A fitted model's guesses for known or invented materials (not first-principles results)

Crystal	Symmetry	Case	Theory	Result
CsSn₃As₃	Pnma, no. 62	-	ML-r2SCAN	Tr(κL)/3 of the isotopically pure material at 300 K (BTE, r2SCAN functional) 1.31 W/m·K
HfSnO₄	Cmmm, no. 65	300 K	ML-r2SCAN	isotopically pure lattice thermal conductivity 35 W/m·K
Cs₂Hf₃Sn₃N₃Cl₁₁	R-3m, no. 166	300 K	ML-r2SCAN+rVV10	isotopically pure lattice thermal conductivity 0.80 W/m·K
CsBC	P4, no. 75	300 K	ML-r2SCAN	isotopically pure lattice thermal conductivity 6.9 W/m·K
Tl₂NaGaF₆	R-3m, no. 166	-	ML-r2SCAN	Tr(κL)/3 of the isotopically pure material at 300 K (BTE, r2SCAN functional) 0.74 W/m·K
LiCu₂AsS₄	Pmn2₁, no. 31	temperature: 300	ML-r2SCAN	Tr(κL)/3 of the isotopically pure material at 300 K (BTE, r2SCAN functional) 4.2 W/m·K
Ca₅Si₂O₈(SO₄)	I4/mcm, no. 140	300 K	ML-r2SCAN	isotopically pure lattice thermal conductivity 1.66 W/m·K
Al₄TiO₈	C2/m, no. 12	300 K	ML-r2SCAN	isotopically pure lattice thermal conductivity 18.0 W/m·K